According to ML-DFT (r2SCAN), tetragonal Sr₅In₃₅Pd₆Rh₄ (space group P4mm) has a plasma frequency of 3.57 eV.
According to ML-DFT (r2SCAN), tetragonal Hf₅CuAu₃ (space group I4mm) has a plasma frequency of 3.43 eV.